Rough figures, taken from calculations and perturbed at random

Task: estimate the approximate HSE06 result for an As–As defect pair (As_Si–As_Si) in Si (silicon).
Answer: E(0/+1) - E_VBM 0.8 eV

Q: What does approximate HSE06 give for a Cl–Zn defect pair (Cl_O–Zn_Cu) in cuprite cuprous oxide?
A: The binding energy of the complex for (Cl_O–Zn_Cu) (q = +1) formed from Cl_O (q = +1) + Zn_Cu (q = 0) (positive = bound) is 0 eV.

Q: What does approximate HSE06 give for a C–Y defect pair (C_O–Y_Hf) in monoclinic hafnium oxide [No. 14]?
A: The binding energy of the complex for (C_O–Y_Hf) (q = +2) formed from C_O (q = +3) + Y_Hf (q = -1) (positive = bound) is 1.44 eV.

Task: estimate the approximate HSE06 result for a C–C defect pair (C_O–C_O) in bixbyite indium oxide (remark: a level of C_O–C_O may be missing).
Answer: binding energy of the complex for neutral pair from neutral constituents (positive = bound) 5.2 eV

Task: estimate the approximate HSE06 result for a Ca–Ti defect pair (Ca_Al–Ti_Al) in α-alumina.
Answer: binding energy of the complex for (Ca_Al–Ti_Al) (q = +1) formed from Ca_Al (q = 0) + Ti_Al (q = +1) (positive = bound) 0.12 eV

Task: estimate the approximate HSE06 result for a B–F defect pair (B_Ga–F_N) in GaN (gallium nitride).
Answer: binding energy of the complex for neutral pair from neutral constituents (positive = bound) 1.34 eV

Q: What does approximate r2SCAN give for migration of the Ge interstitial in bulk 2H-tungsten disulfide (2+ charge state) (remark: r2SCAN's barrier changed by -0.18 eV from the smaller supercell to the larger, so it may not be converged in the cell's size)?
A: The energy barrier for migration within the (0 0 1) plane is 1.4 eV.

Task: estimate the approximate HSE06 result for migration of the As interstitial in rutile tin dioxide (3+ charge state) (remark: r2SCAN's barrier changed by -0.36 eV from the smaller supercell to the larger, so it may not be converged in the cell's size).
Answer: migration barrier for 3D diffusion 1.66 eV

Q: What does approximate HSE06 give for a Mg–Nb defect pair (Mg_Zr–Nb_Zr) in monoclinic zirconia [No. 14] (remark: the host may rearrange around Mg_Zr–Nb_Zr(+2); the host may rearrange around Mg_Zr–Nb_Zr(+1))?
A: The E_CBM - E(+1/+2) is 4.65 eV.

Q: What does approximate HSE06 give for a B–Na defect pair (B_Si–Naᵢ) in α-quartz silica?
A: The binding energy of the complex for EF at midgap (positive = bound) is 1.27 eV.

Q: What does approximate HSE06 give for a Ca–O defect pair (Ca_Al–O_N) in AlN (aluminum nitride)?
A: The binding energy of the complex for EF at the VBM (positive = bound) is 0.57 eV.

Task: estimate the approximate HSE06 result for a F–Li defect pair (F_O–Li_Ga) in β-gallium oxide [No. 12].
Answer: E(0/+1) - E_VBM 1.06 eV

Task: estimate the approximate HSE06 result for Ga on Mg's site next to Ti on Mg's site in MgO [Fm-3m].
Answer: binding energy of the complex for EF at midgap (positive = bound) -0.32 eV

Q: What does approximate HSE06 give for a P–vacancy defect pair (P_Si–V_Si) in 4H-silicon carbide (remark: P_Si–v_Si can rearrange into a lower defect; v_Si can rearrange into a lower defect)?
A: The binding energy of the complex for (P_Si–V_Si) (q = -1) formed from P_Si (q = +1) + V_Si (q = -2) (positive = bound) is 1.63 eV.

Q: What does approximate HSE06 give for a Mg–Si defect pair (Mg_Ga–Si_As) in GaAs (gallium arsenide)?
A: The binding energy of the complex for (Mg_Ga–Si_As) (q = -1) formed from Mg_Ga (q = -1) + Si_As (q = -1) + h⁺ (positive = bound) is 0.12 eV.

Task: estimate the approximate HSE06 result for Si replacing Hf in ordered Hf₀.₅Zr₀.₅O₂ [No. 7] (ordered alloy structure) (remark: some electrons of Si_Hf(-2) may be the host's own).
Answer: E(-2/-1) - E_VBM 4.58 eV